Machine-learning estimates, not calculations

Formula; Method; Remark; Work of separation [J/m²]
Pd(110) with a Cd(10-11) overlayer; estimated r2SCAN+rVV10; -; 3.56
NaI(100) with a NbP(101) overlayer; estimated r2SCAN+rVV10; this method failed a lab check: work of separation; 0.48